Machine-learning estimates, not calculations

P-6m2 WC(11-20) on P-31m SrSb2O6(10-11)
functional: ML-estimated r²SCAN+rVV10
remark: this method failed a lab check: work of separation
work of separation: 2.7 J m-2

I4/mmm VNi3(101) on Fm-3m Ir(111)
functional: ML-estimated r²SCAN+rVV10
work of separation: 5.6 J m-2

tetragonal Mn3Ga(001) on top of marcasite-type NiSb2(010)
functional: ML-estimated r²SCAN+rVV10
work of separation: 2.3 J m-2

trigonal Ni2In3(0001) on top of hexagonal Co(10-11)
functional: ML-estimated r²SCAN+rVV10
work of separation: 2.4 J m-2

P63/mmc Ru(0001) on P63/mmc Cd(0001)
functional: ML-estimated r²SCAN+rVV10
work of separation: 2.6 J m-2

I41md NbAs(001) on I4/m Nb5Se4(100)
functional: ML-estimated r²SCAN+rVV10
work of separation: 2.2 J m-2

Al(001)/MgTiO3(10−14) interface
functional: ML-estimated r²SCAN+rVV10
remark: this method failed a lab check: a work of adhesion's change between two substrates
work of separation: 1 J m-2

trigonal Ge2As2Te5(0001) on top of cubic Cs2SnCl6(111)
functional: ML-estimated r²SCAN+rVV10
work of separation: 0.2 J m-2